Sr2NiAuGa2 [Fmm2] was studied in ML-DFT-r2SCAN, where its Im ε_inter at ħω = 1.5 eV equals 17.9.

Within ML-r2SCAN + SOC, Rb4IBr3 [Cmmm] is found to have a SOC-corrected r2SCAN band gap of 4.38 eV.

Within ML-DFT-r2SCAN, LiAl(TiN2)2 [P1] is found to have a dE_g/dP of -1 meV/GPa.

Nb2CdPt [I4/mmm] was studied in ML-DFT-r2SCAN, where its second-order elastic constant C13 equals 139 GPa.

FrTaF6 [C2/m] was studied in ML-r2SCAN+U shifted to the HSE06 gap, where its optical absorption coefficient for vertical transitions at a wavelength of 589 nm equals 0.0 per μm.

a Fm-3m YN (100)/P-42m AgIn5Se8 (001) junction was studied in ML-r2SCAN+rVV10 with HSE06 band edges, where its CBO (YN − AgIn5Se8) equals 0.96 eV.

a P63mc ZnO (11-20)/P63/mmc WSe2 (0001) junction was studied in ML-r2SCAN+rVV10 with HSE06 band edges, where its CBO (ZnO − WSe2) equals -0.21 eV.

Sr6Al6Ni7Ag3Ge5As2 [Pm] was studied in ML-DFT-r2SCAN, where its Im ε_inter at ħω = 1.5 eV equals 16.3.

La2VSbO7 [Imma] (T = 300 K) was studied in ML-r2SCAN+U, where its lattice thermal conductivity including grain-boundary scattering (100 nm grains) equals 2.64 W/mK.

Within ML-DFT-r2SCAN, Fe5InAl4 [P4/mmm] is found to have an Im ε_inter at ħω = 1 eV of 32.9.

Within ML-r2SCAN shifted to the HSE06 gap, Rb2OsO2F4 [I4/mmm] is found to have a refractive index for 589 nm light polarised normal to the c axis of 1.63.

Within ML-DFT-r2SCAN, ScF3 [P-62c] (T = 300 K) is found to have a percentage contribution of tunneling to thermal conductivity of 22.0.

Within ML-r2SCAN+rVV10, PdPbTe4 [C2/m] is found to have a 633 nm reflectance of 71.8 %.

Within ML-DFT-r2SCAN, Sr4Bi2S9 [P-1] is found to have a sum of IR intensities of 5516 km/mol.

a film of Fd-3m MgSc2S4 (110) on P63mc BeO (10-10) was studied in ML-r2SCAN+rVV10, where its interface dipole (ID) equals 0.27 eV.

MgVCuAs2 [I-4m2] was studied in ML-DFT-r2SCAN, where its bulk modulus equals 72 GPa.

Y3Th2Mg12Rh5Pb8 [R3m] was studied in ML-DFT-r2SCAN, where its Im ε_inter at ħω = 1 eV equals 25.4.

Within ML-DFT-r2SCAN, Al21CuGe17Mo35 [C2/m] is found to have a magnitude of the spin polarization at the Fermi level of 2.0 %.

Ni3Pt5 [C2/c] was studied in ML-DFT-r2SCAN, where its spin-orbit-corrected formation energy per atom equals -0.07 eV/atom.

Within ML-DFT-r2SCAN, MgZr2NiB4O12 [C2/c] is found to have an estimated E_gap with SO coupling of 3.30 eV.

Within ML-DFT-r2SCAN, Al5P3S3 [Pmm2] is found to have a largest shear component of the piezoelectric strain tensor of 6.1 pC/N.

BaCa3P6Cl2F48 [C222] was studied in ML-r2SCAN + SOC, where its spin splitting of the conduction band equals 0.0 meV.

CaPtO3 [Pnma] was studied in ML-DFT-r2SCAN, where its spin-orbit-corrected formation energy per atom equals -1.79 eV/atom.

CaIr2Ru10 [Cmcm] was studied in ML-DFT-r2SCAN, where its spin-orbit-corrected cohesive energy E_coh equals 5.85 eV/atom.